Estimates from a network trained on simulations for possibly hypothetical materials (not calculations).

compound  space group  method  result
Zn(0001)/BiOCl(001) interface  -  ML-r2SCAN+rVV10 with HSE06 band edges  electron Schottky barrier -0.02 eV
MgSr3O4  Pmc21  ML-DFT (r2SCAN)  estimated band gap E$_g$ 3.50 eV